AgZn2AlSe4 in I-42m, B-on-Se substitution / ML-DD-RSH-CAM (remark: further charges may be stable) / transition level above valence band (0/-1) 1.20 eV
CaBi2ZrS6 in P21/c, Sb-on-Bi substitution / ML-r²SCAN+rVV10 with HSE06 band edges (remark: further charges may be stable) / transition level above valence band (0/-1) 1.82 eV
TlCa(LaO2)3 in R3, Ca antisite on the Tl site / ML-r²SCAN with HSE06 band edges (remark: further charges may be stable) / transition level above valence band (0/-1) 3.04 eV
PtSi3N2 in P1, Si vacancy / ML-DD-RSH-CAM (remark: further charges may be stable) / transition level above valence band (0/-1) 0.31 eV
SrZr4(AsO4)6 in R-3, Li on Sr's site / ML-DD-RSH-CAM (remark: further charges may be stable) / transition level above valence band (0/-1) 2.61 eV
Ag2GaAlTe4 in I-4, Au-on-Al substitution / ML-r²SCAN+rVV10 with HSE06 band edges (remark: further charges may be stable) / transition level above valence band (0/-1) 0.38 eV
Ba3P6O6N8 in P-3, C on O's site / ML-r²SCAN with HSE06 band edges (remark: further charges may be stable) / transition level above valence band (0/-1) 2.73 eV
AgCaGaTe3 in Cm, Te vacancy / ML-DD-RSH-CAM (remark: further charges may be stable) / transition level above valence band (0/-1) 1.07 eV
SrSbO2Br in Cmcm, O vacancy defect / ML-r²SCAN with HSE06 band edges (remark: further charges may be stable) / transition level above valence band (0/-1) 3.45 eV
iridium triphosphide in Im-3, Ge-on-P substitution / ML-hybrid DFT (HSE06) (remark: further charges may be stable) / transition level above valence band (0/-1) 0.00 eV
ZnSnSbAs in Cc, C-on-As substitution / ML-r²SCAN+rVV10 with HSE06 band edges (remark: further charges may be stable) / transition level above valence band (0/-1) 0.01 eV
LaAlGeS4 in P21, As-on-Ge substitution / ML-r²SCAN+rVV10 with HSE06 band edges (remark: further charges may be stable) / transition level above valence band (0/-1) 1.65 eV
silicon dioxide in C2221, N-on-O substitution / ML-r²SCAN with HSE06 band edges (remark: further charges may be stable) / transition level above valence band (0/-1) 3.79 eV
Be2SnSiAs4 in I-4, C on As's site / ML-r²SCAN with HSE06 band edges (remark: further charges may be stable) / transition level above valence band (0/-1) 0.03 eV
BaSr3Ge4Cl16 in I-42m, Cl vacancy defect / ML-hybrid DFT (HSE06) (remark: further charges may be stable) / transition level above valence band (0/-1) 3.08 eV
ScPtSb in F-43m, Te-on-Sb substitution / ML-r²SCAN with HSE06 band edges (remark: further charges may be stable) / transition level above valence band (0/-1) 0.96 eV